Machine-learning estimates, not calculations

Compound	Symmetry	Case	Theory	Result
4H-SiC	P63mc	one B atom in place of a host C atom as a nearest neighbour of the Au-on-Si substitution	surrogate HSE06	fixed-charge binding energy (q = +1) 1.67 eV
α-Al2O3	-	Li_Al substitution paired with a Cl interstitial	surrogate HSE06	binding energy of the pair in charge state +2 1.59 eV
wurtzite ZnO	P63mc	nearest-neighbor pair of Na at a Zn site and Na replacing a Zn atom	ML-HSE06	binding energy for all-neutral constituents -0.07 eV
quartz (SiO2)	P3221	N on the O sublattice immediately neighbouring Be substituting for Si	ML-predicted HSE06	binding energy of the complex formed via Be_Si(0) + N_O(+1) → Be_Si–N_O(+1) 3.59 eV
monoclinic HfO2	P21/c	Fe_Hf-V_Hf pair	surrogate HSE06	pair binding energy (Fe_Hf(-1) + v_Hf(-2) → Fe_Hf–v_Hf(-3)) 0.14 eV
zinc-blende GaP	-	Nb_Ga-V_P pair	ML-HSE06	binding energy evaluated at mid-gap 1.36 eV
monoclinic ZrO2	P21/c	Cl_O substitutional defect and In on the Zr sublattice on neighbouring sites	surrogate HSE06	fixed-charge binding energy (q = +2) 1.27 eV
SiGe, ordered as zinc blende (the real alloy is random)	-	interstitial Cu atom with H at an interstitial site as its nearest neighbour	ML-estimated HSE06	binding energy for E_F pinned at the conduction band's bottom 0.72 eV
beta-Si3N4	P63/m	La_Si substitution next to Re on the Si site	ML-predicted HSE06	binding energy in the neutral charge state 2.61 eV
orthorhombic Si2N2O	-	complex of Fe substituting for Si and Te replacing an O atom	estimated HSE06	complex binding energy for total charge +2 2.5 eV
wurtzite AlN	-	chlorine on the nitrogen site next to substitutional manganese on the aluminum sublattice	estimated HSE06	binding energy (positive if they attract) (Cl_N(0) + Mn_Al(-1) → Cl_N–Mn_Al(-1)) 0.99 eV
bulk hexagonal BN	-	N substituting for B beside Li in place of one B atom	ML-estimated HSE06	neutral-state association energy 3.37 eV